PdAu4In2 (Cmmm) by ML-DFT-r2SCAN => DOS at E<sub>F</sub> 0.333 per eV per atom
In<sub>3</sub>Au<sub>3</sub>Ca (Pmmn) by ML-DFT-r2SCAN => net magnetization 0.000 μB per atom
Zn<sub>2</sub>AuAg<sub>3</sub> (C2/m) by ML-DFT-r2SCAN => ħω_p,min 6.75 eV
Pb<sub>4</sub>Y<sub>2</sub>Zr (Immm) by ML-DFT-r2SCAN => ρλ 23.1 ×10⁻¹⁶ Ω m²
BaVO2(PO4) (P21/c) by ML-DFT-r2SCAN => r²SCAN bandgap excluding SOC 2.75 eV
Sn<sub>4</sub>Be<sub>7</sub>SrO<sub>16</sub> (C2/c) by ML-r2SCAN+SOC => energy separation of the spin-split conduction bands 0.0 meV
Al8NiAu2 (Immm) by ML-DFT-r2SCAN => ⟨ε<sub>2</sub>^inter⟩ (800–2500 nm) 40.6
SrCaHf2As4O16 (C2/m) by ML-GW (G0W0 from r2SCAN) => predicted minimum vertical gap between the valence and conduction bands 7.24 eV
Zn<sub>6</sub>As<sub>2</sub>PN<sub>9</sub> (P2/c), T/K = 300 by ML-DFT-r2SCAN => median MFP of heat-carrying phonons 230 nm
SnCo<sub>3</sub>Sc<sub>4</sub> (R-3m) by ML-DFT-r2SCAN => ρ × λ (best axis) 22.9 ×10⁻¹⁶ Ω m²
Pt<sub>8</sub>Pd<sub>4</sub>La<sub>3</sub>Ca<sub>9</sub>Sr<sub>12</sub> (Cmmm) by ML-DFT-r2SCAN => unscreened Drude plasma energy 1.81 eV
Ge<sub>8</sub>Y<sub>6</sub>OF<sub>32</sub> (R-3) by ML-DFT-r2SCAN => cohesive energy including spin-orbit coupling 5.09 eV/atom